Task: estimate the ML model of a dielectric-dependent hybrid+SOC result for La0.5Y0.5ScO3/LaScO3 on SrTiO3(001) (remark: this method failed a lab check).
Answer: conduction band offset of LaScO3 with respect to La0.5Y0.5ScO3 -0.14 eV

Q: What does ML-RPBE give for a (001) slab of tetragonal Ga4RuSm2V2 (I4/mmm)?
A: The ΔE_ads(CH3) at the RPBE level is 0.63 eV.

Task: estimate the ML-r²SCAN result for Mg10UV2As4N6 (C2/c).
Answer: shear modulus 64 GPa

Q: What does ML-r²SCAN give for a (201) slab of monoclinic GaIn2N3 (Cm)?
A: The surface energy per unit area is 1.65 J/m2.

Q: What does ML-HSE give for the point defect N_i in orthorhombic CuCNH2S2 (P2_12_12_1) (remark: further charges may be stable)?
A: The ε(1+/0) − Ev is 0.41 eV.

Task: estimate the ML-HSE result for the point defect Mn_Gd in orthorhombic Gd8S9Te3 (Fdd2) (remark: further charges may be stable).
Answer: ε(1+/0) − Ev 0.01 eV

Task: estimate the ML-r²SCAN result for a (101) slab of orthorhombic IO3SeSm (Pnma).
Answer: surface energy per unit area 0.37 J/m2

Q: What does ML-r²SCAN+rVV10 give for the Ti-terminated Mn5Si3-type Ti5Si3(0001)/Cu(111) interface (remark: this method failed a lab check)?
A: The work of separation W_sep is 3.14 J/m2.

Task: estimate the ML-LDA result for CdZr3N2 (P63/mmc).
Answer: estimated bandgap energy 0.00 eV

Task: estimate the ML-r²SCAN result for a (110) slab of cubic Ba2CuRh2SiTa (I-43m).
Answer: surface energy per unit area 0.78 J/m2

Task: estimate the ML-r²SCAN result for a (001) slab of monoclinic IrTm4Zr4 (C2/m).
Answer: vacuum work function 3.20 eV

Task: estimate the ML-r²SCAN with HSE06's shift result for amorphous (HfO2)0.644(Al2O3)0.149(TiO2)0.207 (remark: a learned potential made the glass; this method failed a lab check).
Answer: estimated Tauc-plot optical bandgap 4.31 eV

Q: What does ML-r²SCAN+rVV10 with HSE06 band edges give for a CaSc2O4(100)/CuGaSe2(110) heterostructure?
A: The valence band offset of CaSc2O4 with respect to CuGaSe2 is -1.75 eV.

Q: What does ML-r²SCAN give for tetragonal ReRh2Sc (P4/mmm)?
A: The shear modulus is 92 GPa.

Task: estimate the ML-r²SCAN+rVV10 result for triclinic AsP3Te3 (P-1).
Answer: compression modulus 16.9 GPa

Task: estimate the ML-r²SCAN result for a (120) slab of orthorhombic C6Si7Ta5Y5 (Pmn2_1).
Answer: vacuum work function 3.72 eV